Machine-learning estimates, not calculations

Fm-3m Na2Te(111) on Pbcn CaNb2O6(100)
functional: ML-predicted r²SCAN+rVV10
work of separation: 1.1 J/m²

trigonal TiSe2(0001)/orthorhombic SiSe2(010) interface
functional: ML-predicted r²SCAN+rVV10
remark: this method failed a lab check: work of separation
work of separation: 0.2 J/m²

K(110) bonded to YF3(111)
functional: ML-predicted r²SCAN+rVV10
remark: this method failed a lab check: a work of adhesion's change between two substrates
work of separation: 0.5 J/m²

monoclinic BiSe2(100)/orthorhombic OsP2(101) interface
functional: ML-predicted r²SCAN+rVV10
work of separation: 1.5 J/m²

P6/mmm AlB2(0001) on Pm-3m CoGa(111)
functional: ML-predicted r²SCAN+rVV10
work of separation: 4.1 J/m²

Pmmn Cu3Al(100) on C2/m Nb2Se(100)
functional: ML-predicted r²SCAN+rVV10
work of separation: 2.1 J/m²

tetragonal TaP(001)/cubic K2Se(110) interface
functional: ML-predicted r²SCAN+rVV10
remark: this method failed a lab check: work of separation
work of separation: 1.2 J/m²

Fm-3m K2O(111) on R-3m RbErS2(0001)
functional: ML-predicted r²SCAN+rVV10
work of separation: 0.6 J/m²

monoclinic Pt3Si(10-1)/cubic AlAs(110) interface
functional: ML-predicted r²SCAN+rVV10
remark: this method failed a lab check: work of separation
work of separation: 2 J/m²

orthorhombic AlInN2(100) [wurtzite (11-20)]/tetragonal AgAuF4(100) interface
functional: ML-predicted r²SCAN+rVV10
work of separation: 3.1 J/m²

hexagonal Mg(10-10)/bcc Li(100) interface
functional: ML-predicted r²SCAN+rVV10
work of separation: 1.1 J/m²

P-3m1 Ni2In3(0001) on Fm-3m TiC(100)
functional: ML-predicted r²SCAN+rVV10
work of separation: 1.5 J/m²

tetragonal YSi2(001)/fcc Pt(100) interface
functional: ML-predicted r²SCAN+rVV10
work of separation: 5.8 J/m²

Pnma TiSi(210) on P63/mmc Mg(10-10)
functional: ML-predicted r²SCAN+rVV10
work of separation: 1.9 J/m²

Sc(0001) bonded to Pd2Si(10−11)
functional: ML-predicted r²SCAN+rVV10
remark: this method has passed no lab check, and failed one on pairs that react
work of separation: 3.7 J/m²

cubic FeCo(110)/B2 ErMg(110) interface
functional: ML-predicted r²SCAN+rVV10
work of separation: 3.3 J/m²

Pm-3m RbCaF3(100) on F-43m BP(100)
functional: ML-predicted r²SCAN+rVV10
work of separation: 1 J/m²

Y(0001) bonded to OsB2(210)
functional: ML-predicted r²SCAN+rVV10
remark: this method has passed no lab check, and failed one on pairs that react
work of separation: 3.9 J/m²

hexagonal WC(10-10)/tetragonal BaNb4O6(100) interface
functional: ML-predicted r²SCAN+rVV10
work of separation: 4.9 J/m²

fcc Cu(111)/cubic CeO2(110) interface
functional: ML-predicted r²SCAN+rVV10
remark: this method failed a lab check: work of separation
work of separation: 1.1 J/m²

cubic Mo3Ga(110)/chalcopyrite CuBS2(101) interface
functional: ML-predicted r²SCAN+rVV10
remark: this method failed a lab check: work of separation
work of separation: 3.1 J/m²

I4/mmm In(101) on R-3c NaNO3(0001)
functional: ML-predicted r²SCAN+rVV10
remark: this method failed a lab check: work of separation
work of separation: 0.3 J/m²

P4/mmm TiAlN2(001) [rock salt (100)] on P63mc KSnAs(10-10)
functional: ML-predicted r²SCAN+rVV10
remark: this method failed a lab check: work of separation
work of separation: 1 J/m²

I4/mmm Gd2BiO2(103) on Pnma SnS(100)
functional: ML-predicted r²SCAN+rVV10
remark: this method failed a lab check: work of separation
work of separation: 0.6 J/m²